## AgCu5Sc6 in No. 65
ML-r²SCAN results
colour parameter L*: 66.7

## Hf2AuZn3 in Fmmm
ML-r²SCAN results
imaginary part of the interband dielectric function at 0.75 eV: 26.5

## Hf3Yb2Zr in No. 15
ML-r²SCAN results
E_coh with spin-orbit coupling: 4.56 eV atom⁻¹

## Cu4Pt3Rh3Sc14 in No. 166
ML-r²SCAN results
imaginary part of the interband dielectric function at 0.5 eV: 73

## Ag4S8Sc3Se4Sr4Y in No. 2
ML-r2SCAN+rVV10 and r2SCAN results
Fröhlich α (holes): 1.69

## CeF7Na3 in No. 8
ML-r2SCAN shifted to the HSE06 gap results
lowest photon energy with direct absorption coefficient α_dir ≥ 10 μm⁻¹: 5.27 eV

## Ca10FSn6 in No. 121
ML-r²SCAN results
tensile modulus: 59 GPa

## BaGa4Ir2Pd in No. 166
ML-r²SCAN results
imaginary part of the interband dielectric function at 3 eV: 8.7

## SrGa2As2 in R-3m
ML-r2SCAN+rVV10 results
reflectance trough wavelength: 542 nm

## Mn2OBr2 in I-4m2
ML-r2SCAN+rVV10 results
saturation magnetization: 0.000 T

## Fe4La5Mg in No. 123
ML-r²SCAN results
imaginary part of the interband dielectric function at 3 eV: 10.8

## C16H14Cl3N3O in P-1, Cl vacancy, in the growth that favours it most
ML-r2SCAN with HSE06 band edges results
remark: further charges may be stable
E_f(q = 0, EF = E_VBM): 1.49 eV